Crystal	Space group	Functional	DOS(EF) [per eV per atom]
Ir9Ni3Ag	C2/m, no. 12	ML-r2SCAN	0.95